Estimated by a model fitted to DFT

Q: What does estimated r2SCAN+rVV10 give for an YNi<sub>2</sub>(111)/AuSn<sub>4</sub>(001) stack?
A: The work of separation W<sub>sep</sub> is 2.93 J/m2.

Q: What does estimated r2SCAN+rVV10 give for a TaIr<sub>3</sub>(100)/Li<sub>2</sub>O(111) stack (remark: this method failed a lab check: work of separation)?
A: The work of separation W<sub>sep</sub> is 1.46 J/m2.

Task: estimate the estimated r2SCAN+rVV10 result for Pm-3m Ti3InN(111) on Fddd Ag2SO4(001) (remark: this method failed a lab check: work of separation).
Answer: work of separation W<sub>sep</sub> 2.73 J/m2

Task: estimate the estimated r2SCAN+rVV10 result for a hexagonal La(0001)/Ag(110) stack.
Answer: work of separation W<sub>sep</sub> 2.2 J/m2

Task: estimate the estimated r2SCAN+rVV10 result for a Ti<sub>5</sub>Si<sub>3</sub>(10-10)/Nb<sub>3</sub>Au(110) stack.
Answer: work of separation W<sub>sep</sub> 4.77 J/m2

Task: estimate the estimated r2SCAN+rVV10 result for Pmmn TaNi3(001) on Fd-3m Si(111) (remark: this method failed a lab check: work of separation).
Answer: work of separation W<sub>sep</sub> 3.84 J/m2

Task: estimate the estimated r2SCAN+rVV10 result for a Ni<sub>3</sub>N(0001)/PtSn(10-11) stack.
Answer: work of separation W<sub>sep</sub> 3.22 J/m2

Q: What does estimated r2SCAN+rVV10 give for a Ho(0001)/Al(110) stack?
A: The work of separation W<sub>sep</sub> is 2.79 J/m2.

Task: estimate the estimated r2SCAN+rVV10 result for a Ti<sub>3</sub>Al(0001)/MoP(0001) stack.
Answer: work of separation W<sub>sep</sub> 5.17 J/m2

Task: estimate the estimated r2SCAN+rVV10 result for a CaWO<sub>4</sub>(101)/CdCl<sub>2</sub>(0001) stack.
Answer: work of separation W<sub>sep</sub> 0.28 J/m2

Q: What does estimated r2SCAN+rVV10 give for a CoB(001)/TiSi<sub>2</sub>(111) (Fddd) stack?
A: The work of separation W<sub>sep</sub> is 3.74 J/m2.

Task: estimate the estimated r2SCAN+rVV10 result for a NdZn(111)/P(010) stack (remark: this method failed a lab check: work of separation).
Answer: work of separation W<sub>sep</sub> 2.05 J/m2